Estimates from a network trained on simulations for known or invented materials:

| Crystal | Symmetry | Case | Functional | Remark | Result |
|---|---|---|---|---|---|
| Ra3Fe2Re2O12 | P21 | - | ML-r²SCAN | - | E_form -2.25 eV atom⁻¹ |
| Ga0.125In0.875P–AlAs heterointerface, (001) orientation, at the in-plane lattice constant of GaAs | - | - | ML-HSE06 with spin–orbit coupling | this method failed a lab check | Ec(second layer) - Ec(first layer) 0.27 eV |
| La6PuO12 | R-3 | - | ML-r²SCAN | - | estimated energy band gap 1.10 eV |
| NiSb2 | Cmce | neutral Sb monovacancy, Sb-rich | ML-r2SCAN+rVV10 | - | E_form 1.29 eV |
| LaRh2SbAs | P4/nmm | - | ML-r²SCAN | - | unscreened plasma frequency 3.45 eV |
| NbN(10-12) [P-6m2]/PbSe(100) [Fm-3m] interface | - | - | ML-r2SCAN+rVV10 | this method failed a lab check | separation work 2.44 J m⁻² |
| Mo3Mn | Pm-3n | - | ML-r²SCAN | - | E_form 0.09 eV atom⁻¹ |
| MgLa on CdZnTe2(001) | - | - | ML-r²SCAN | - | areal energy density of the interface -1.85 J m⁻² |
| Ba3Pd2In4 | P4/nmm | - | ML-r²SCAN | - | estimated energy band gap 0.00 eV |
| LiTaIrGa | F-43m | - | ML-HSE06 | - | estimated energy band gap 1.46 eV |
| Pb(100)/1L-antimonene contact | - | - | ML-r2SCAN+rVV10 | - | unrelaxed work of separation W_sep 0.38 J m⁻² |
| RbGdHfO4 | P-421m | neutral O vacancy, O-rich | ML-r²SCAN | - | E_form 6.66 eV |
| Fe(100) [Im-3m]/NdOBr(001) [P4/nmm] | - | - | ML-r2SCAN+rVV10 with HSE06 band edges | this method failed a lab check; 4f levels left out | ΦBn 1.28 eV |
| Pr2ZrSe5 | Pnma | Se monovacancy | ML-HSE06 | further charges may be stable; 4f levels left out | acceptor level (0/−) above Ev 1.58 eV |
| AgInSeS | Cc | H in an interstitial position | ML-r2SCAN+rVV10 with HSE06 band edges | further charges may be stable | donor level (+/0) above Ev 1.20 eV |
| amorphous In1O1.09N0.27 on Ge | - | - | ML-r2SCAN with hybrid band edges | a learned potential made the glass; this method failed a lab check | Ec(insulator) - Ec(semiconductor) -0.76 eV |
| TlYPbCl6 | P-31c | - | ML-r2SCAN+rVV10 | - | estimated energy band gap 4.27 eV |
| Zn5O2(AsO4)2 | P-1 | (112) surface, from the bulk band edges | ML-r²SCAN | - | ionisation energy 7.23 eV |
| Fe2Sn | P-3m1 | (0001) surface | an ML model of the study of adsorption in HSE06+D4 (starting from r2SCAN's structures) | - | energy of adsorption of OH from the D4-corrected HSE06 hybrid functional 0.05 eV |
| CuInSe2 | I-42d | F dopant on a Se site | ML-r2SCAN with HSE06 band edges | further charges may be stable | donor level (+/0) above Ev 0.79 eV |
| amorphous 75.5Ga2O3·13.2B2O3·11.3WO3 | - | - | ML-r²SCAN | a learned potential made the glass | DC dielectric constant 10.0 |
| ScH2–InP(100) interface | - | - | ML-r2SCAN with HSE06 band edges | this method failed a lab check | ΦBn 0.14 eV |
| BaMoO3(100) [Pm-3m]/ThS2(001) [Pnma] interface | - | - | ML-r2SCAN+rVV10 | this method failed a lab check | separation work 1.45 J m⁻² |
| CsHgTe | Immm | - | ML-r2SCAN+rVV10 | - | hole effective mass mh* 0.46 m₀ |